compound, space group, case, theory, remark, result
CeMo2N3, "P6_3/mcm, No. 193", -, ML-r2SCAN, -, predicted E_gap 0.00 eV
Ra2AmTaO6, Fm-3m, -, ML-r2SCAN, -, CBM effective mass 4.1 m₀
HfMo2O8, "C2/c, No. 15", F dopant on an O site, ML-r2SCAN with HSE06 band edges, further charges may be stable, (+1/0) thermodynamic transition level above the valence band edge 3.35 eV
TaCrGe2O7, "C2/m, No. 12", "(201) surface plane, from the bulk band edges", ML-HSE06, -, ionization energy 6.89 eV
β-Al0.5In0.5GaO3/β-Al1.5Ga0.5O3 on a (001) β-Al0.75In0.25GaO3 substrate, -, -, an ML model of a dielectric-dependent hybrid + spin-orbit coupling, this method failed a lab check, VBO (β-Al0.5In0.5GaO3 − β-Al1.5Ga0.5O3) 0.54 eV
LiCeP4O12, "P-3c1, No. 165", "Li vacancy hopping, ion charge: 1, path: the easiest", ML-r2SCAN+U on a learned potential's paths, -, activation barrier for hopping 1.69 eV
hcp W, -, dilute limit of Co doping, ML-r2SCAN, -, solution enthalpy referenced to the pure solute element 1.01 eV
a-ZrO2 covered by NiSi, -, -, ML-r2SCAN, a learned potential made the glass, rigid work of separation 1.57 J/m2